Predictions of a model fitted to DFT for materials that may not exist

| Crystal | Functional | Remark | Electron barrier [eV] |
|---|---|---|---|
| film of Zr2Ga on AlP(001) | ML-r2SCAN with HSE06 band edges | this method failed a lab check | 0.4 |
| film of Er2Pt on GaN(10-10) | ML-r2SCAN with HSE06 band edges | this method failed a lab check; 4f levels left out | 0.9 |
| film of VNi3 on InGaP2(001) | ML-r2SCAN with HSE06 band edges | this method failed a lab check | 0.8 |
| film of Mo3Si on β-Ga2O3(001) | ML-r2SCAN with HSE06 band edges | this method failed a lab check | 0.4 |
| film of Ti3SiC2 on Si(100) | ML-r2SCAN with HSE06 band edges | this method failed a lab check | 0.4 |
| TaCr2 on SiGe(001) | ML-r2SCAN with HSE06 band edges | this method failed a lab check | 0.6 |
| RhPb2 on Si(110) | ML-r2SCAN with HSE06 band edges | this method failed a lab check | 0.6 |
| film of Fe on c-BN(110) | ML-r2SCAN with HSE06 band edges | this method failed a lab check | 3.0 |
| film of Gd3Si5 on β-Ga2O3(-201) | ML-r2SCAN with HSE06 band edges | this method failed a lab check; 4f levels left out | -0.3 |
| WB on diamond(110) | ML-r2SCAN with HSE06 band edges | this method failed a lab check | 4.5 |
| film of TaIr on InP(100) | ML-r2SCAN with HSE06 band edges | this method failed a lab check | 0.3 |
| film of YRh5 on AlGaN2(0001) | ML-r2SCAN with HSE06 band edges | this method failed a lab check | 2.0 |
| film of Ti3Pt on c-BN(001) | ML-r2SCAN with HSE06 band edges | this method failed a lab check | 3.3 |
| film of NbCr2 on ZnS(001) | ML-r2SCAN with HSE06 band edges | this method failed a lab check | 1.1 |
| film of Ta2Co on AlGaN2(0001) | ML-r2SCAN with HSE06 band edges | this method failed a lab check | 1.1 |
| film of OsO2 on InAlP2(001) | ML-r2SCAN with HSE06 band edges | this method failed a lab check | 1.4 |